Task: estimate the ML-r²SCAN result for Sc3MnCo2 (112) (space group P4/mmm, #123).
Answer: surface energy 1.65 J/m2

Q: What does ML-HSE give for a zinc interstitial defect (Zn(i)) in beta-CuSCN (space group P63mc, #186) (remark: further charges may be stable)?
A: The transition level above valence band (0/-1) is 2.03 eV.

Task: estimate the ML-HSE06+SOC result for ZnTe/Zn0.5625Cd0.25Mg0.1875Te on Zn0.8125Mg0.1875Te(001) (remark: this method failed a lab check).
Answer: electron barrier from the first layer into the second -0.15 eV

Q: What does ML-HSE06+SOC give for the GaSb/In0.8125Ga0.1875As0.8125Sb0.1875 interface, coherently strained to (001)-oriented InP (remark: this method failed a lab check)?
A: The electron barrier from the first layer into the second is -0.96 eV.